Machine-learning estimates, not calculations

At the surrogate r2SCAN+rVV10 level, cubic BaS (100) grown on cubic Na2S (110) shows a work per unit area to separate the interface into two free surfaces of 0.71 J m-2.
According to surrogate r2SCAN+rVV10, trigonal CaI2 (0001) grown on cubic ZnS (111)A has a work per unit area to separate the interface into two free surfaces of 0.17 J m-2.
According to surrogate r2SCAN+rVV10, Mn5Si3-type Y5Si3 (0001) grown on face-centered cubic Au (110) has a work per unit area to separate the interface into two free surfaces of 3.77 J m-2.
At the surrogate r2SCAN+rVV10 level, the interface between Pd (001) and Nb-terminated 211 MAX-structured Nb2AlC (0001) (remark: this method has passed no lab check, and failed one on pairs that react) shows a reversible work per unit area to separate the interface into two free surfaces of 5.7 J m-2.
At the surrogate r2SCAN+rVV10 level, orthorhombic Nb2C (201) grown on hexagonal WB2 (10-12) shows a work per unit area to separate the interface into two free surfaces of 5.15 J m-2.
According to surrogate r2SCAN+rVV10, tetragonal CoPt (001) grown on body-centered cubic Ta (110) has a work per unit area to separate the interface into two free surfaces of 6 J m-2.
According to surrogate r2SCAN+rVV10, hexagonal Pt2B (0001) grown on cubic Rb2Te (111) (remark: this method failed a lab check: work of separation) has a work per unit area to separate the interface into two free surfaces of 0.98 J m-2.
At the surrogate r2SCAN+rVV10 level, P-6m2 WC(10-10) on Pm-3m YbHg(110) shows a work per unit area to separate the interface into two free surfaces of 2.54 J m-2.
At the surrogate r2SCAN+rVV10 level, P63/mmc Ti(0001) on Fm-3m SrF2(110) (remark: this method failed a lab check: work of separation) shows a work per unit area to separate the interface into two free surfaces of 0.85 J m-2.
According to surrogate r2SCAN+rVV10, cubic ZrRh3 (110) grown on cubic BaMoO3 (110) has a work per unit area to separate the interface into two free surfaces of 2.5 J m-2.
According to surrogate r2SCAN+rVV10, Sb(0001) on Na2O(110) (antifluorite structure) (remark: this method failed a lab check: a work of adhesion's change between two substrates) has a reversible work per unit area to separate the interface into two free surfaces of 0.47 J m-2.
At the surrogate r2SCAN+rVV10 level, P4/mmm FePt(100) on Pm-3m ThRh3(100) shows a work per unit area to separate the interface into two free surfaces of 4.83 J m-2.
At the surrogate r2SCAN+rVV10 level, cubic SrTe (100) grown on cubic BaZrO3 (100) shows a work per unit area to separate the interface into two free surfaces of 0.65 J m-2.
At the surrogate r2SCAN+rVV10 level, cubic FeNi3 (111) grown on trigonal SrMg2As2 (0001) (remark: this method failed a lab check: work of separation) shows a work per unit area to separate the interface into two free surfaces of 1.63 J m-2.
At the surrogate r2SCAN+rVV10 level, orthorhombic CuTe (001) grown on orthorhombic TiGe2 (001) shows a work per unit area to separate the interface into two free surfaces of 0.64 J m-2.
According to surrogate r2SCAN+rVV10, orthorhombic SrSn (111) grown on ilmenite-type CaSnO3 (10-14) (remark: this method failed a lab check: work of separation) has a work per unit area to separate the interface into two free surfaces of 1.14 J m-2.
According to surrogate r2SCAN+rVV10, orthorhombic MoGe2 (001) grown on β-TeO3 (11-20) (remark: this method failed a lab check: work of separation) has a work per unit area to separate the interface into two free surfaces of 3.64 J m-2.
According to surrogate r2SCAN+rVV10, Cmcm TiSi2(010) on Pnma Ca2Ge(100) (remark: this method failed a lab check: work of separation) has a work per unit area to separate the interface into two free surfaces of 1.28 J m-2.
According to surrogate r2SCAN+rVV10, B2 SmRh (111) grown on orthorhombic Ti3B4 (001) has a work per unit area to separate the interface into two free surfaces of 3.4 J m-2.
At the surrogate r2SCAN+rVV10 level, orthorhombic NiGe (011) grown on cementite-type Cr3C (010) shows a work per unit area to separate the interface into two free surfaces of 3.97 J m-2.
At the surrogate r2SCAN+rVV10 level, cubic Laves phase YRh2 (110) grown on tetragonal Ba3SiO5 (112) (remark: this method failed a lab check: work of separation) shows a work per unit area to separate the interface into two free surfaces of 1.53 J m-2.
According to surrogate r2SCAN+rVV10, Fm-3m CaF2(111) on P-3m1 MgAl2C2(0001) has a work per unit area to separate the interface into two free surfaces of 0.6 J m-2.
According to surrogate r2SCAN+rVV10, Ce(001) on NbB(111) (CrB structure) (remark: this method has passed no lab check, and failed one on pairs that react) has a reversible work per unit area to separate the interface into two free surfaces of 3.17 J m-2.
At the surrogate r2SCAN+rVV10 level, cubic TiW (110) [bcc (110)] grown on orthorhombic Pd2B (110) shows a work per unit area to separate the interface into two free surfaces of 3.74 J m-2.